A fitted model's guesses (not first-principles results):

an ML model of the study of a defect (r2SCAN, against HSE06's band edges) gives an interstitial astatine atom in NdHoB2N4 [R32] (remark: further charges may be stable) a defect formation enthalpy at mid-gap E_F under the growth conditions most favourable to the defect of 7.01 eV. an ML model of the study of a defect (r2SCAN+rVV10, against HSE06's band edges) gives an interstitial hydrogen atom in ordered Sb2Se0.75S2.25 [P-1] (remark: further charges may be stable) a defect formation enthalpy at mid-gap E_F under the growth conditions most favourable to the defect of 0.81 eV.